Estimated by a model fitted to DFT

[ML-estimated HSE06] ZnSe in F-43m, vacancy-mediated C diffusion, zinc-blende, on Se's site, paired with a vacancy of Se, charge 0: migration barrier = 1.99 eV
[ML-predicted r2SCAN] Cu2O in Pn-3m, migration of interstitial As, cuprite, charge -1: migration enthalpy = 0.57 eV
[surrogate r2SCAN] MgO in Fm-3m, Ti migration by the interstitial mechanism, rock-salt, charge +1: migration barrier = 1.01 eV
[ML-HSE06] bixbyite Y2O3, W occupying one Y site directly beside the Si_Y substitutional defect (remark: shallow levels aren't counted): transition level for +2/+1 relative to the VBM = 4.3 eV